Note: every value here is a machine-learned estimate of the named method's result; none was calculated or measured. Some random noise has been added.

According to surrogate HSE06, the pairing energy (isolated neutral defects minus neutral pair, positive if bound) for vanadium at an interstitial site directly beside a substitutional S atom in C (Fd-3m) equals 1.48 eV.
Using surrogate HSE06, we find that the pairwise binding energy for SnO containing one Zr atom in an interstitial position and an extra Co atom between lattice sites as nearest neighbours (remark: all defects neutral) is about 0.9 eV.
The binding energy (separated minus paired, all defects neutral) that surrogate HSE06 assigns to one Au atom in place of a host Si atom immediately neighbouring an extra W atom between lattice sites in silicon is 1.48 eV.
The dopant segregation energy (positive if the dopant prefers the semiconductor interior to every interface site) obtained with surrogate r2SCAN for Ni at an interstitial site located at the SiGe(001)/amorphous Hf0.7Al0.3O1.59N0.18 boundary (remark: an idealized interface; a learned potential made the glass) is about 0.21 eV.
For the neutral binding energy (referenced to the two isolated neutral defects, positive if pairing is favoured) of a pair of adjacent defects in SrTiO3 (I4/mcm) comprising a single Cd atom replacing Ti and a vacant Sr site, surrogate HSE06 yields about -1.0 eV.
What does surrogate HSE06 give for the binding energy (cost of moving the two defects far apart, all species neutral) of SiGe (F-43m) containing a single Au interstitial and an interstitial Pt atom as nearest neighbours? 1.5 eV.
Q: What is the surrogate r2SCAN+rVV10 relaxed work of adhesion for an overlayer of Rh(111) on PdCoO2(01-12) (delafossite structure) with Mg at 8.7 atoms per nm² at the buried interface (remark: this method has passed no lab check, and failed one on pairs that react)? A: 1.9 J/m².
Our surrogate r2SCAN+rVV10 estimate of the relaxed separation work for Ta-ended ε-Fe2N-type Ta2N(0001) covered first with C at a dose of 4.1e14 cm^-2 and then with Sb(0001) (remark: this method has passed no lab check, and failed one on pairs that react) is 1.9 J/m².
The segregation energy (minimum dopant energy over interface sites minus its energy within the semiconductor) obtained with surrogate r2SCAN for the vanadium interstitial at the SiGe(110) face beneath a layer of Gd3Si5 (remark: an idealized interface) is -2.90 eV.
Surrogate r2SCAN predicts the separation energy per unit area (after relaxation, impurity kept on the side that minimizes the energy) for V(110) on TeO2(101) (paratellurite structure) with 2.3 O atoms per square nanometre trapped beneath the film (remark: not checked against measurements) to be 4.3 J/m2.
According to surrogate r2SCAN, the segregation energy (best interface site versus semiconductor bulk, negative values favour pile-up) for the P_Si substitutional defect at an interface site in the Sc5Sn3/Si(001) stack (remark: an idealized interface) equals -1.7 eV.
If surrogate r2SCAN is used for the Ga(010)-on-Sr-ended SrVO3(001) (cubic perovskite structure) interface carrying S at a dose of 8.2e14 cm^-2 (remark: not checked against measurements), the resulting relaxed separation work (lower of the values for leaving the impurity on the film or on the substrate) is 0.6 J/m2.
